ML estimates for possibly hypothetical materials (not calculations):

La0.5Bi0.5Lu0.5Y0.5O3/NaSbO3 on KTaO3(001) by an ML model of a dielectric-dependent hybrid + spin-orbit coupling (remark: this method failed a lab check) => valence band step from the second layer to the first layer 1.64 eV
interface of YScO3 with SrTiO3, (001) orientation, at the in-plane lattice constant of SrTiO3 by an ML model of a dielectric-dependent hybrid + spin-orbit coupling (remark: this method failed a lab check) => valence band step from the second layer to the first layer -0.30 eV
interface of LaScO3 with Ca0.5Ba0.5TiO3, (001) orientation, at the in-plane lattice constant of La0.5Bi0.5In0.5Y0.5O3 by an ML model of a dielectric-dependent hybrid + spin-orbit coupling (remark: this method failed a lab check) => valence band step from the second layer to the first layer -0.32 eV
interface of β-Ga2O3 with β-Ga1.75Al0.25O3, (−201) orientation, at the in-plane lattice constant of β-Al0.75In0.25GaO3 by an ML model of a dielectric-dependent hybrid + spin-orbit coupling (remark: this method failed a lab check) => valence band step from the second layer to the first layer 0.01 eV
KNbO3/BaSnO3 on SrTi0.75Ge0.25O3(001) by an ML model of a dielectric-dependent hybrid + spin-orbit coupling (remark: this method failed a lab check) => valence band step from the second layer to the first layer 0.44 eV
interface of β-Ga0.75Al1.25O3 with β-Al0.75Sc0.5Ga0.75O3, (010) orientation, at the in-plane lattice constant of β-Al0.5Ga1.5O3 by an ML model of a dielectric-dependent hybrid + spin-orbit coupling (remark: this method failed a lab check) => valence band step from the second layer to the first layer -0.09 eV
interface of Ag0.5K0.5NbO3 with SrZrO3, (001) orientation, at the in-plane lattice constant of BaSnO3 by an ML model of a dielectric-dependent hybrid + spin-orbit coupling (remark: this method failed a lab check) => valence band step from the second layer to the first layer 0.87 eV
interface of BaGe0.25Ti0.75O3 with LaAlO3, (001) orientation, at the in-plane lattice constant of NaNbO3 by an ML model of a dielectric-dependent hybrid + spin-orbit coupling (remark: this method failed a lab check) => valence band step from the second layer to the first layer 0.15 eV